Predictions of a model fitted to DFT for real and hypothetical materials.

formula & symmetry & method & absorption threshold for vertical transitions at α = 10 μm⁻¹ [eV] \\
\hline
BaMg2CoH8 & P-3m1 & ML-r2SCAN shifted to the HSE06 gap & 2.59 \\
Cr2Cs3Na3F12 & Ia-3d & ML-r2SCAN+U shifted to the HSE06 gap & 8.51 \\
SrZnTe2O7 & C2/c & ML-r2SCAN shifted to the HSE06 gap & 4.34 \\
Na3SCl7 & Cm & ML-r2SCAN+rVV10 shifted to the HSE06 gap & 3.54 \\